# A fitted model's guesses for known or invented materials (not simulated directly)

ML-r2SCAN+U and HSE06 run on Ba2YCrO5 (Cmcm) finished: static dielectric constant = 17.5
ML-r2SCAN+rVV10 and HSE06 run on Pb3CdS4 (C2/m, #12) finished: static dielectric constant = 79
ML-r2SCANh run on HfZnPN (P3m1, #156) finished: static dielectric constant = 33.4
ML-r²SCAN run on La2WO5(O2) (C2/c, #15) finished: static dielectric constant = 18.6
ML-r²SCAN run on Mg2SiGe4O12 (P-1, #2) finished: static dielectric constant = 9.7
ML-r2SCAN and r2SCAN+rVV10 run on NiScAlS4 (Imma, #74) finished: static dielectric constant = 13.6
ML-r²SCAN run on Ni2BiBO6 (R3c, #161) finished: static dielectric constant = 12.8
ML-r2SCAN and r2SCAN+rVV10 run on C12H15NOS (P-1, #2) finished: static dielectric constant = 3.79